Estimated by a model fitted to DFT

compound; system; functional; remark; result
bixbyite Y2O3; F on O's site next to Nb on Y's site; ML-HSE06; shallow levels aren't counted; energy of the +1/-1 transition below the conduction band bottom 0.65 eV
silicon; 1NN complex of an interstitial Si atom with an interstitial Li atom; ML-predicted HSE06; -; fixed-charge binding energy (q = -1) 1.42 eV